Estimated by a model fitted to DFT

[surrogate r²SCAN+rVV10] L12 NbIr3(100) grown on trigonal AgScSe2(10-10) (remark: this method failed a lab check: work of separation): work of separation = 2.59 J/m²
[surrogate r²SCAN+rVV10] tetragonal HfSiS(001) grown on MAX-phase V2GaC(0001): work of separation = 2.85 J/m²
[surrogate r²SCAN+rVV10] Cmcm TaB(010) on Pnma PdGe(111): work of separation = 3.86 J/m²
[surrogate r²SCAN+rVV10] cubic VN(100) grown on tetragonal TiAl3(112): work of separation = 1.92 J/m²
[surrogate r²SCAN+rVV10] rutile RuO2(100) grown on cubic MgAu(100): work of separation = 2.82 J/m²
[surrogate r²SCAN+rVV10] P63mc InN(11-20) on F-43m GaN(111)A: work of separation = 2.54 J/m²
[surrogate r²SCAN+rVV10] tetragonal Nb5Se4(100) grown on cubic PbSe(110) (remark: this method failed a lab check: work of separation): work of separation = 0.36 J/m²
[surrogate r²SCAN+rVV10] Fm-3m Cu(100) on Fm-3m Xe(111) (remark: this method failed a lab check: work of separation): work of separation = 0.27 J/m²
[surrogate r²SCAN+rVV10] cubic Ca(111) grown on orthorhombic NiSi(011): work of separation = 2.64 J/m²
[surrogate r²SCAN+rVV10] orthorhombic PdSi(011) grown on C15 HfMo2(110): work of separation = 4.07 J/m²
[surrogate r²SCAN+rVV10] Mo-ended MoB2(0001)–Ti(0001) interface (remark: this method has passed no lab check, and failed one on pairs that react): work of separation = 4.75 J/m²
[surrogate r²SCAN+rVV10] cubic Li2Te(110) grown on tetragonal SnO2(110): work of separation = 0.9 J/m²
[surrogate r²SCAN+rVV10] cubic TaC(100) grown on cubic Co2MnGa(110): work of separation = 2.93 J/m²
[surrogate r²SCAN+rVV10] Fm-3m DyH2(111) on Cmcm InVO4(010) (remark: this method failed a lab check: work of separation): work of separation = 2.17 J/m²
[surrogate r²SCAN+rVV10] Pm-3m HoMg(110) on Pm-3m FeNi3(110): work of separation = 3.49 J/m²
[surrogate r²SCAN+rVV10] orthorhombic Ni3B(010) grown on rhombohedral Fe2O3(0001) (remark: this method failed a lab check: work of separation): work of separation = 3.04 J/m²
[surrogate r²SCAN+rVV10] P63/mmc VP(10-10) on I4/mmm TiAl3(001): work of separation = 3.22 J/m²
[surrogate r²SCAN+rVV10] antiperovskite Ti3AlN(110) grown on η′-Cu6Sn5(001): work of separation = 3.38 J/m²
[surrogate r²SCAN+rVV10] hexagonal Ti2AlC(0001) grown on tetragonal Cu2WS4(001) (remark: this method failed a lab check: work of separation): work of separation = 2.69 J/m²
[surrogate r²SCAN+rVV10] tetragonal CrO2(110) grown on trigonal SrMg2N2(0001) (remark: this method failed a lab check: work of separation): work of separation = 1.98 J/m²
[surrogate r²SCAN+rVV10] C15 YRh2(110) grown on cubic LaNi2(100): work of separation = 3.25 J/m²
[surrogate r²SCAN+rVV10] Fm-3m YH2(111) on Pm-3m YbIn(111): work of separation = 1.56 J/m²
[surrogate r²SCAN+rVV10] rock-salt KI(100) grown on tetragonal BaTiO3(100): work of separation = 0.42 J/m²
[surrogate r²SCAN+rVV10] rock-salt HoS(100) grown on hexagonal NbAu2(10-11): work of separation = 2.04 J/m²